Ag3TiSe4 (space group P-43m), neutral Ti vacancy, Ti-rich
functional: ML-r2SCAN+rVV10
E_f: 5.8 eV

Ni2Mo4N (space group Fd-3m, cubic), V_N (q = 0), N-rich
functional: ML-r2SCAN meta-GGA
E_f: 2.4 eV